Rough figures, taken from calculations and perturbed at random

According to approximate HSE06, C substituting for O immediately neighbouring N substituting for O in HfO2 (space group Pca21) (remark: C_O–N_O(+5) may not be converged) has a ε(+5/+3) above the valence band maximum of 2.5 eV.
According to approximate HSE06, the Mn_Ga-F_i complex in wurtzite GaN (remark: Mn_Ga–F_i can rearrange into a lower defect; F_i can rearrange into a lower defect) has an energy lowering upon pairing, Mn_Ga(-1) + F_i(-1) → Mn_Ga–F_i(-2) of 0.02 eV.
According to approximate HSE06, the Mg_Hf-W_Hf complex in Hf0.5Zr0.5O2 in hafnia's polar orthorhombic form, with Hf and Zr in alternate (001) planes (remark: the host may rearrange around Mg_Hf–W_Hf(+3); the host may rearrange around Mg_Hf(+1); a lower state of Mg_Hf(+1) may be missing) has a binding energy with the Fermi level at the host's own trapped hole's level of 0.44 eV.